Machine-learned estimates follow: all values approximate what the named method would give, and none is a calculation or measurement. Some random noise has been added.

For an overlayer of TiN(001) on NbB(010) (CrB structure) with Cl at an areal density of 9.6 nm^-2 at the buried interface (remark: this method has passed no lab check, and failed one on pairs that react), we find the ML-predicted r2SCAN+rVV10 relaxed separation energy per unit area to be 0.90 J/m2.
The ML-predicted HSE06 result for the pair binding energy (energy of the isolated neutral defects minus that of the neutral pair) of Zr on the Ge sublattice directly beside the Pt interstitial in SiGe, ordered as zinc blende (the real alloy is random) is 3.3 eV.
The ML-predicted HSE06 data give the binding energy for the Sc_i defect and a single Sb atom replacing C on neighbouring sites in 3C-SiC (remark: all defects neutral) as 0.3 eV.
The ML-predicted HSE06 prediction for the pairing energy (isolated neutral defects minus neutral pair, positive if bound) of the 1NN complex of an interstitial vanadium atom with interstitial Cu in 4H-SiC is 0.69 eV.
Within the ML-predicted HSE06 approximation, the defect-pair binding energy for Ge with substitutional Li on the Ge site sitting right next to one Li atom in an interstitial position (remark: all defects neutral) takes the value 1.44 eV.
Q: What is the ML-predicted r2SCAN separation energy per unit area (after relaxation, impurity kept on the side that minimizes the energy) for Au(111) bonded to Ti-ended aluminium diboride-type TiB2(0001) with B at a dose of 3.6e14 cm^-2 in between (remark: not checked against measurements)? A: about 4.0 J/m2.
Note on W at an interstitial site with a single B atom replacing Si as its nearest neighbour in silicon (remark: all defects neutral): binding energy with ML-predicted HSE06 is about 1.43 eV.
With the ML-predicted r2SCAN functional, the segregation energy (best interface site versus semiconductor bulk, negative values favour pile-up) for a single Al interstitial at the interface that Si(111) forms with NbO (remark: an idealized interface) works out to about -2.4 eV.
Turning to substitutional Ge placed at the WC-on-Si(111) interface (remark: an idealized interface), the ML-predicted r2SCAN interfacial segregation energy amounts to 0.1 eV.
Turning to the nearest-neighbour pair of Se on the O sublattice and the S_O substitutional defect in hafnon, HfSiO4 (remark: all defects neutral), the ML-predicted HSE06 binding energy amounts to about -0.30 eV.
For the Ni_i defect next to substitutional Ge on the Al site in α-Al2O3, the association energy (energy released on pairing, with all species neutral) expected from ML-predicted HSE06 is 1.2 eV.
For a vacant site bordered by two Zn and one Be in substitutional positions in Ge (Fd-3m), we find the ML-predicted HSE06 overall cluster binding energy (all species neutral, positive when more stable than the fully separated parts) to be 2.5 eV.
